Estimates, from a fitted model

ML-estimated forbidden gap [eV]
Al<sub>0.7</sub>Y<sub>1.3</sub>O<sub>3</sub>: 6.14
Ge<sub>3</sub>Ir<sub>2</sub>Se<sub>3</sub>: 0.74
Zn<sub>0.9978</sub>Ba<sub>0.0022</sub>S: 3.69
Ca<sub>0.75</sub>Cd<sub>0.25</sub>Fe<sub>2</sub>O<sub>4</sub>: 1.87
Ba<sub>3</sub>Fe<sub>0.04</sub>InRh<sub>0.96</sub>O<sub>6</sub>: 1.76
BiGa<sub>2</sub>Na<sub>5</sub>O<sub>7</sub>: 3.26
BrCdGaS<sub>2</sub>: 2.85
GaSb<sub>0.87</sub>As<sub>0.13</sub>: 0.64
Ca3W0.97Os0.03O6: 3.25
CdNa<sub>2</sub>S<sub>4</sub>Si: 3.31
CaMg0.03Cu2.97Ge4O12: 2.52
CsCuZrS2.88Te0.12: 1.29
BBa<sub>2</sub>NbO<sub>6</sub>: 3.53
C<sub>6</sub>Cl<sub>7</sub>KMo<sub>2</sub>O<sub>9</sub>: 2.27
Al<sub>0.68</sub>In<sub>0.32</sub>As<sub>0.6</sub>Sb<sub>0.4</sub>: 1.47
H<sub>3</sub>PbCI<sub>3</sub>: 1.96